These calculated values have been blurred a little, so none is exact

1. wurtzite AlN, aluminum vacancy beside an yttrium atom occupying an aluminum site: approximate HSE06 (remark: Y_Al–v_Al can rearrange into a lower defect) transition level above valence band (-2/-3) 2.88 eV
2. polar orthorhombic HfO2, one Al atom in place of a host Hf atom immediately neighbouring Sc at a site normally held by Hf: approximate HSE06 (remark: the host may rearrange around Al_Hf–Sc_Hf(0)) transition level above valence band (0/-2) 1.37 eV
3. α-quartz SiO2 in P3221, N_O substitutional defect next to a single Hf atom replacing Si: approximate HSE06 ε(0/-1) above the valence band maximum 3.74 eV
4. α-Al2O3, N replacing an O atom: approximate HSE06 transition level above valence band (0/-1) 3.38 eV
5. Hf0.5Zr0.5O2 in hafnia's polar orthorhombic form, with Hf and Zr in alternate (001) planes, substitutional yttrium on the hafnium sublattice beside carbon on the oxygen site: approximate HSE06 energy of the +1/-1 transition above the valence band top 3.65 eV
6. 4H-SiC, vacancy on the Si sublattice adjacent to the Ga-on-Si substitution: approximate HSE06 (remark: Ga_Si–v_Si(0) can rearrange into a lower defect; Ga_Si–v_Si(-1) can rearrange into a lower defect; Ga_Si–v_Si can rearrange into a lower defect) location of ε(0/-1) above the valence band edge 1.45 eV